A fitted model's guesses for known or invented materials (not simulated directly).

crystal & space group & method & r2SCAN electronic dielectric constant \\
\hline
tetragonal InAl2N3 & I-4m2, tetragonal & ML-r2SCAN & 5.0 \\